Machine-learning estimates, not calculations

{"formula": "corundum (Al₂O₃)", "case": "Fe_Al–N_O center", "xc": "surrogate hybrid DFT (HSE06)", "pairing energy for Fe_Al⁰ + N_O⁻ → (Fe_Al-N_O)⁻ (> 0 is attractive) [eV]": 0.48}
{"formula": "3C-SiC", "sg": "F-43m", "case": "interstitial H next to interstitial vanadium (V, which isn't a vacancy)", "xc": "estimated hybrid DFT (HSE06)", "pairing energy for Hᵢ⁺ + vanadiumᵢ⁰ → (Hᵢ-vanadiumᵢ)⁺ (> 0 is attractive) [eV]": 1.84}
{"formula": "monoclinic HfO₂", "case": "Br_O–C_O center", "xc": "ML-estimated hybrid DFT (HSE06)", "remark": "shallow levels aren't counted", "E(+/2+) - E_VBM [eV]": 2.66}